Compound; Functional; Density [g/cm³]
amorphous silicon-antimony-tellurium-sulfur (24 at.% Si, 6 at.% Sb, 39 at.% Te and 31 at.% S); an ML model of a learned potential; 3.5
amorphous germanium-antimony-tellurium (26 at.% Ge, 7 at.% Sb and 67 at.% Te); an ML model of a learned potential; 5.5
amorphous gallium-arsenic-tellurium-selenium (11 at.% Ga, 58 at.% As, 11 at.% Te and 20 at.% Se); an ML model of a learned potential; 4.8
amorphous As55Te30Se15; an ML model of a learned potential; 4.9
amorphous Mg57Si34Ta9 oxynitride with 8% N; an ML model of a learned potential; 3.5
amorphous Al44La30Si26 oxide; an ML model of a learned potential; 4.0
amorphous germanium-silicon-antimony-tellurium-sulfur (35 at.% Ge, 5 at.% Si, 18 at.% Sb, 26 at.% Te and 16 at.% S); an ML model of a learned potential; 4.8
amorphous germanium-tellurium (56 at.% Ge and 44 at.% Te); an ML model of a learned potential; 5.3
amorphous As40Sb17Se32Te11; an ML model of a learned potential; 4.9
a-Si-Y-Ta-Ti-O (cation ratio Si:Y:Ta:Ti = 34:33:21:12); an ML model of a learned potential; 4.7
a-Y-Ti-Si-Ta-O (cation ratio Y:Ti:Si:Ta = 45:33:18:4); an ML model of a learned potential; 4.6
amorphous gallium-arsenic-tellurium (48 at.% Ga, 12 at.% As and 40 at.% Te); an ML model of a learned potential; 5.1
amorphous silicon-arsenic-selenium-sulfur (9 at.% Si, 2 at.% As, 52 at.% Se and 37 at.% S); an ML model of a learned potential; 3.0
amorphous Si55Al27Y18 oxynitride with 16% N; an ML model of a learned potential; 3.1
amorphous aluminum-germanium-selenium (12 at.% Al, 40 at.% Ge and 48 at.% Se); an ML model of a learned potential; 4.4
amorphous Si72Ta28 oxynitride with 12% N; an ML model of a learned potential; 3.7